Properties predicted by machine learning for possibly hypothetical materials:

Within ML-r2SCAN, amorphous TaCuHfTi (atomic ratio Ta:Cu:Hf:Ti = 45:32:15:8) (remark: a learned potential made the glass) is found to have a formation energy per atom (E_form) of 0.1 eV/atom. ordered Hg0.5Zn0.5P2 (space group C2) was studied in ML-HSEsol, where its predicted bandgap energy equals 1.7 eV. monolayer α-In2Se3 (octahedral In down) on Ru(11-20) was studied in ML-r²SCAN+rVV10, where its work of adhesion W_adh for rigid separation equals 4.7 J m-2. Within ML-r2SCAN, crystalline Ni3TaC4 on amorphous HfSiO4 (remark: a learned potential made the glass) is found to have a work of adhesion Wad for rigid separation of 1.0 J m-2. InTm2Si2 (space group P4/mbm) was studied in ML-r2SCAN, where its G equals 52 GPa. Mg35NdB72 (space group P6/mmm) was studied in ML-r2SCAN, where its G equals 130 GPa. Within ML-r2SCAN, the Ca4Ta3Dy2 (001) surface (space group Pnma) is found to have a vacuum work function of 2.9 eV. Within ML-r²SCAN+rVV10, ScHf2N4 (space group Pnma) is found to have an enthalpy of formation of -1.8 eV/atom.